Cs4CdF6 (R-3c, No. 167) was studied in ML-DFT-r2SCAN, where its mean linear thermal expansion at 300 K equals 27.6 ppm/K. Within ML-r2SCAN, quasi-harmonic to first order, C18H18BNO (P-1, No. 2) is found to have a mean linear thermal expansion at 300 K by r2SCAN of 23.3 10⁻⁶/K. BaMo(PO4)2 (P-1, No. 2) was studied in ML-r2SCAN+U, where its mean linear thermal expansion at 300 K equals 10.3 ppm/K. Within ML-r2SCAN+rVV10, quasi-harmonic to first order, Ba3Nb2O8 (R-3m, No. 166) is found to have a mean linear thermal expansion at 300 K by r2SCAN of 14.2 10⁻⁶/K. Within ML-r2SCAN+rVV10, Sr2Cu2ThS5 (C2/m, No. 12) is found to have a mean linear thermal expansion at 300 K of 13.0 ppm/K. Within ML-r2SCAN+rVV10, PbAl2S3 (P-3m1) is found to have a mean linear thermal expansion at 300 K of 11.9 ppm/K. Mn8Zn11Cu4Pt2 (R-3m, No. 166) was studied in ML-r2SCAN, quasi-harmonic to first order, where its mean linear thermal expansion at 300 K by r2SCAN equals 16.7 10⁻⁶/K. Sn3WO6 (R-3, No. 148) was studied in ML-r2SCAN+U, where its mean linear thermal expansion at 300 K equals 12.2 ppm/K. CdTe (P63/mmc) was studied in ML-DFT-r2SCAN, where its mean linear thermal expansion at 300 K equals 17.1 ppm/K. Within ML-DFT-r2SCAN, GePt2O6 (Cmm2, No. 35) is found to have a mean linear thermal expansion at 300 K of 4.3 ppm/K. Within ML-r2SCAN, quasi-harmonic to first order, Ti3B4 (Immm, No. 71) is found to have a mean linear thermal expansion at 300 K by r2SCAN of 5.5 10⁻⁶/K. Within ML-r2SCAN, quasi-harmonic to first order, BaSr2ErBiO7 (P2_1, No. 4) is found to have a mean linear thermal expansion at 300 K by r2SCAN of 9.4 10⁻⁶/K. Li2CuAs (F-43m, No. 216) was studied in ML-r2SCAN+rVV10, where its mean linear thermal expansion at 300 K equals 26.0 ppm/K. Co2V9 (P2_1/c, No. 14) was studied in ML-r2SCAN, quasi-harmonic to first order, where its mean linear thermal expansion at 300 K by r2SCAN equals 7.6 10⁻⁶/K. Within ML-DFT-r2SCAN, Nd2Pd3Ge5 (Ibam, No. 72) is found to have a mean linear thermal expansion at 300 K of 13.1 ppm/K. Within ML-DFT-r2SCAN, Mg3AlSb3 (P4/mmm) is found to have a mean linear thermal expansion at 300 K of 20.3 ppm/K. AgLi11P4 (P3m1, No. 156) was studied in ML-r2SCAN+rVV10, quasi-harmonic to first order, where its mean linear thermal expansion at 300 K by r2SCAN equals 25.2 10⁻⁶/K. Bi2Pd3S6 (P-3m1, No. 164) was studied in ML-DFT-r2SCAN, where its mean linear thermal expansion at 300 K equals 10.6 ppm/K. Hf3Sn2B3W27C3 (P4mm, No. 99) was studied in ML-r2SCAN, quasi-harmonic to first order, where its mean linear thermal expansion at 300 K by r2SCAN equals 5.2 10⁻⁶/K. Within ML-DFT-r2SCAN, Sr4NiO5 (Cmcm, No. 63) is found to have a mean linear thermal expansion at 300 K of 13.3 ppm/K. Within ML-r2SCAN, quasi-harmonic to first order, Ag5AlS4 (Ama2, No. 40) is found to have a mean linear thermal expansion at 300 K by r2SCAN of 14.0 10⁻⁶/K. Sc3CuSi2Se4O2 (P-1) was studied in ML-r2SCAN, quasi-harmonic to first order, where its mean linear thermal expansion at 300 K by r2SCAN equals 11.7 10⁻⁶/K. Co4PdFe (P4/mmm, No. 123) was studied in ML-r2SCAN, quasi-harmonic to first order, where its mean linear thermal expansion at 300 K by r2SCAN equals 10.8 10⁻⁶/K. Within ML-r2SCAN, quasi-harmonic to first order, Be2Ga4SeS7 (I222) is found to have a mean linear thermal expansion at 300 K by r2SCAN of 7.1 10⁻⁶/K.